compound  symmetry  functional  interband imaginary permittivity ε″ at 3 eV
orthorhombic Ca2Pd2B  #71  ML-DFT-r2SCAN  6.4